At the ML-r2SCAN level, ZrRh₂Au₆ (space group C2/m, no. 12) shows a predicted band gap E_g of 0.00 eV.

At the ML-HSE06 with spin–orbit coupling level, the InP₀.₈₇₅Sb₀.₁₂₅–Zn₀.₉₃₇₅Mg₀.₀₆₂₅Se₀.₀₆₂₅Te₀.₉₃₇₅ heterointerface, coherently strained to (001)-oriented InP (remark: this method failed a lab check) shows an E_v(first layer) - E_v(second layer) of -0.11 eV.

At the ML-r²SCAN+U level, TlUF₅ (space group P2₁/c, no. 14) shows a hole effective mass of 28.7 m_e.

At the ML-r²SCAN+rVV10 with HSE06 band edges level, a Bi (0001)/Li₃PO₄ (110) stack shows an E_c − E_F at the interface of 5.10 eV.